Machine-learning estimates, not calculations

crystal	space group	system	functional	migration barrier [eV]
zinc-blende indium phosphide	F-43m	diffusion of the I_P-V_P complex, 3+ charge state	estimated r2SCAN	2.4
β-gallium oxide	C2/m	interstitial Mo (Mo_i) diffusion, 6+ charge state	estimated r2SCAN	2.03
fluorite-type calcium fluoride	Fm-3m	diffusion of the Be_Ca-V_Ca complex, 2- charge state	surrogate r2SCAN	1.31
hexagonal lanthanum oxide	P-3m1	interstitial Zr (Zr_i) diffusion, 4+ charge state	surrogate HSE06	1.86
tetragonal zirconia	P42/nmc	interstitial Zn (Zn_i) diffusion, 2+ charge state	ML-estimated r2SCAN	1.75
diamond-cubic silicon	Fd-3m	diffusion of the Br_Si-V_Si complex, neutral charge state	estimated r2SCAN	1.83
SiC	F-43m	Zn migration by the interstitial mechanism, 3C, charge 0	ML-predicted r2SCAN	1.49
monoclinic hafnium oxide	P21/c	interstitial Se (Se_i) diffusion, neutral charge state	estimated r2SCAN	1.94
In2O3	Ia-3	Cr migration by the interstitial mechanism, bixbyite, charge +2	surrogate r2SCAN	1.02
anatase titanium dioxide	I41/amd	interstitial Au (Au_i) diffusion, 2+ charge state	ML-HSE06	1.43
wurtzite zinc oxide	P63mc	diffusion of the Cu_Zn-V_Zn complex, 1- charge state	estimated HSE06	1.26
bixbyite yttrium oxide	Ia-3	interstitial Ge (Ge_i) diffusion, 2+ charge state	surrogate r2SCAN	1.52